Estimates, from a fitted model

Ba2LuNbO6 is described by an ML-estimated α_L of 7.5 10⁻⁶/K.
Sn0.9956Te0.75S0.25 is described by an ML-estimated α_L of 20.0 10⁻⁶/K.